Q: What does ML-DFT (r2SCAN) give for Sr2Pt3MgGe4 (P-4m2)?
A: The interband imaginary permittivity ε″ at 0.5 eV is 59.

Q: What does ML-DFT (r2SCAN) give for BeNbZnIn2N5 (P-1)?
A: The net spin moment is 0.00 μB per atom.